Estimated by a model fitted to DFT

We ran ML-estimated HSE06 on one F atom in an interstitial position with Nb on the Si sublattice as its nearest neighbour in silicon (remark: shallow levels aren't counted) and found that its transition level below conduction band (+2/0) is 0.87 eV.
We ran ML-predicted HSE06 on the Ag_Zn-Mn_i complex in zinc-blende ZnS (remark: shallow levels aren't counted) and found that its energy of the +2/+1 transition below the conduction band bottom is 2.83 eV.
We ran surrogate HSE06 on a complex of an extra, interstitial chlorine atom and interstitial oxygen in hexagonal La2O3 (remark: shallow levels aren't counted) and found that its transition level below conduction band (+3/+1) is 4.53 eV.
When a nearest-neighbor pair of titanium on the tungsten site and molybdenum substituting for tungsten in 2H-WSe2 is calculated with estimated HSE06 (remark: shallow levels aren't counted), the ε(0/-1) measured down from the conduction band edge is 1.23 eV.
When Cr at an interstitial site directly beside Mg substituting for Hf in m-HfO2 is calculated with ML-HSE06 (remark: shallow levels aren't counted), the energy of the +1/0 transition below the conduction band bottom is 2.9 eV.
We ran ML-HSE06 on Sb on C's site next to interstitial H in cubic diamond (C) (remark: shallow levels aren't counted) and found that its transition level below conduction band (+1/0) is 2.81 eV.
We ran surrogate HSE06 on the K_Si substitutional defect immediately neighbouring the Al_Si substitutional defect in α-quartz SiO2 (remark: shallow levels aren't counted) and found that its ε(-3/-4) measured down from the conduction band edge is 2.82 eV.
When Si on P's site next to Zn on In's site in zinc-blende InP is calculated with surrogate HSE06 (remark: shallow levels aren't counted), the energy of the -1/-2 transition below the conduction band bottom is 0.83 eV.
When the first-neighbour pair formed by one Ag atom in place of a host Ga atom and N substituting for O in InGaZnO4 in P2/m (an ordered alloy) is calculated with ML-HSE06 (remark: shallow levels aren't counted), the +1/-2 transition level relative to the CBM (downward) is 0.96 eV.
We ran surrogate HSE06 on a nearest-neighbor pair of a H_i interstitial and a Li atom occupying a Zr site in ZrSiO4 in I41/amd (remark: shallow levels aren't counted) and found that its charge transition level (-2/-4) below the conduction band minimum is 0.25 eV.